Estimates, from a fitted model

Columns: ML-estimated elastic constant C44 [GPa]; ML-estimated volume per atom [Å³/atom]; ML-estimated enthalpy of formation [eV/atom]; ML-estimated melting point T_m [kelvin]
Co8As 100, 11.5, -0.07, 1448
Ni0.06Pd0.94 80, 14.6, -0.01, 1663
CsMg4F9 35, 13.3, -3.75, 1328
MnNi2Co3 130, 11.5, -0.11, 1605
Ca31Bi20 (I4/mcm, tetragonal) 20, 33, -0.96, 1561
CrO 77, 10.3, -1.94, 2310
Sc0.7Ho0.3Si 59, 18.8, -0.89, 1992
CePt3 (P63/mmc) 43, 17.9, -0.93, 1920
ZrSn3 45, 23, -0.45, 1323
Au5Mn 46, 16.8, -0.10, 1223
Al18Cr2In3 (Fd-3m, cubic) 44, 17.3, -0.07, 992
Na0.9Cs0.1F 22, 14.0, -2.97, 1138
Ni3PbO5 66, 10.7, -1.18, 1617
K4Sb23 11, 35, -0.14, 604
KCsCl2 5.3, 35, -2.28, 924
CsSn3 10, 39, -0.27, 708
IrXe2Br7 5.5, 34, -0.22, 436
Mg0.3Sn0.7 18, 26, -0.12, 639
RbCsCl2 5.6, 36, -2.27, 895
ZnBrF 11, 19.9, -1.85, 818
Mg0.24Fe0.76O 62, 10.0, -1.85, 1804
Lu2O2.2S0.8 80, 15.0, -3.66, 2464
Mn2.43Fe0.47Sr0.084Ca0.036Al1.98Si3O12 100, 9.9, -2.93, 1699
Ti2Co17 120, 11.5, -0.13, 1559
Fe0.3Mn0.7 (Fm-3m, cubic) 130, 12.1, -0.04, 1469
BaNa10Fe3F21 23, 13.2, -2.99, 983
MnNb3As3P 90, 16.6, -0.73, 1802
NbTaMo 54, 17.2, -0.12, 2570
Ag0.9Rh0.1 52, 16.7, 0.04, 1196
YbP12 20, 20, -0.29, 997
TlZnF3 35, 14.2, -2.32, 943